Estimated by a model fitted to DFT

ML-estimated HSE06 predicts that a boron–magnesium defect pair (B_Hf–Mg_Hf) in m-hafnium dioxide (remark: shallow levels aren't counted) has a trap level Et − Ev (+/0) of 0.77 eV.